## SrIn2P2 in R-3m, interstitial H
ML-r2SCAN with HSE06 band edges results
remark: further charges may be stable
(+1/0) charge transition level above the VBM: 0.42 eV

## C14H12N4 in P-1, Si on C's site
ML-hybrid DFT (HSE06) results
remark: further charges may be stable
(+1/0) charge transition level above the VBM: 0.53 eV

## CaB4S7 in Pmn21, N on S's site
ML-hybrid DFT (HSE06) results
remark: further charges may be stable
(+1/0) charge transition level above the VBM: 0.18 eV

## cubic RhTiP in F-43m, selenium on the phosphorus site (Se_P)
ML-r2SCAN with HSE06 band edges results
remark: further charges may be stable
(+1/0) charge transition level above the VBM: 1.66 eV

## orthorhombic VKB2O6 in Cmc21, vanadium antisite on the potassium site
ML-hybrid DFT (HSE06) results
remark: further charges may be stable
(+1/0) charge transition level above the VBM: 3.45 eV

## PbSe in Fm-3m, Bi on Pb's site
ML-DD-RSH-CAM results
remark: further charges may be stable
(+1/0) charge transition level above the VBM: 0.69 eV

## trigonal AlInAg2O4 in P-3m1, indium antisite on the silver site (In_Ag)
ML-hybrid DFT (HSE06) results
remark: further charges may be stable
(+1/0) charge transition level above the VBM: 1.22 eV

## orthorhombic MgSeO3 in Pnma, copper on the magnesium site (Cu_Mg)
ML-DD-RSH-CAM results
remark: further charges may be stable
(+1/0) charge transition level above the VBM: 0.82 eV

## hexagonal SnS2 in P63mc, nitrogen on the sulfur site (N_S)
ML-r2SCAN+rVV10 with HSE06 band edges results
remark: further charges may be stable
(+1/0) charge transition level above the VBM: 0.95 eV

## tetragonal VNbCu6Te8 in P-42m, tungsten on the niobium site (W_Nb)
ML-hybrid DFT (HSE06) results
remark: further charges may be stable
(+1/0) charge transition level above the VBM: 0.91 eV

## tetragonal TiZn2O4, interstitial hydrogen (H_i)
ML-hybrid DFT (HSE06) results
remark: further charges may be stable
(+1/0) charge transition level above the VBM: 3.58 eV

## MgCdSe2 in Pmn21, Se on Cd's site
ML-hybrid DFT (HSE06) results
remark: further charges may be stable
(+1/0) charge transition level above the VBM: 0.63 eV

## monoclinic KSeO2F in P21/m, sulfur on the fluorine site (S_F)
ML-hybrid DFT (HSE06) results
remark: further charges may be stable
(+1/0) charge transition level above the VBM: 1.88 eV

## orthorhombic BeMnS2 in Pna21, beryllium self-interstitial (Be_i)
ML-DD-RSH-CAM results
remark: further charges may be stable
(+1/0) charge transition level above the VBM: 3.25 eV

## W2MoSe6 in P-6m2, interstitial Li
ML-r2SCAN+rVV10 with HSE06 band edges results
remark: further charges may be stable
(+1/0) charge transition level above the VBM: 1.41 eV

## Lu4In2O9 in P-3c1, O vacancy
ML-hybrid DFT (HSE06) results
remark: further charges may be stable
(+1/0) charge transition level above the VBM: 3.14 eV